Machine-learning estimates, not calculations

estimated r2SCAN gives migration of interstitial tungsten in HfO2 (Pca21) (polar orthorhombic, charge +4) a migration barrier of 2.81 eV.